# Values estimated by a neural network for materials that may not exist

KRb2BaCrSeF9 (#14), V_F defect, in the growth that favours it most
functional: ML-r2SCAN with HSE06 band edges
remark: further charges may be stable
formation energy with the Fermi level at midgap: 0.7 eV

Ca4Al2Si2O11 (#5), C_O defect, in the growth that favours it most
functional: ML-r2SCAN with HSE06 band edges
remark: further charges may be stable
formation energy with the Fermi level at midgap: 3.6 eV